crystal, symmetry, case, method, remark, result
amorphous As57Te28Se15, -, -, ML-r2SCAN with HSE06's shift, a learned potential made the glass; this method failed a lab check, predicted band gap energy by the Tauc method 0.84 eV
Ge1 Li2 Mg1 Se4, #121, "interstitial Li diffusion, ion charge: 1, path: the easiest", ML-r2SCAN on a learned potential's paths, -, E_m 0.41 eV
Ni(001) coating on Sr2TiO4(001), -, -, ML-r2SCAN+rVV10, this method failed a lab check, ideal work of separation (W_sep) 1.32 J/m²
N2 Nb1 Ti1(111), #59, -, ML-r2SCAN, -, WF 3.30 eV